Estimates, from a fitted model

Columns: ML-estimated photoelectric threshold [eV]; ML-estimated enthalpy of formation from the elements [eV per atom]; ML-estimated band-gap energy [electron volts]; ML-estimated melting point [kelvins]
ordered Te₀.₅Se₀.₅Si: 5.3, -0.22, 1.03, 953
Cd₂Sb₃: 4.7, -0.06, 0.49, 707